ordered Rb0.75Li0.25NbV2O8 [P1, No. 1] / ML-HSE06 hybrid DFT / formation energy per atom -2.52 eV per atom
Ac2Bi2Th5O10 [I4/mmm] / ML-HSE06 hybrid DFT / formation energy per atom -3.35 eV per atom